Values estimated by a neural network for known or invented materials

When NaMg2GaTe4 [I-4] is calculated with ML-r2SCAN with spin–orbit coupling, the valence-band spin-splitting energy is 10.68 meV.
We ran ML-r2SCAN with spin–orbit coupling on YCdAsSe [C2/m] and found that its valence-band spin-splitting energy is 0.00 meV.
When Sr2ScO3I [P4/nmm] is calculated with ML-r2SCAN with spin–orbit coupling, the valence-band spin-splitting energy is 0.00 meV.
When KCs(HF2)2 [I422] is calculated with ML-r2SCAN with spin–orbit coupling, the valence-band spin-splitting energy is 0.36 meV.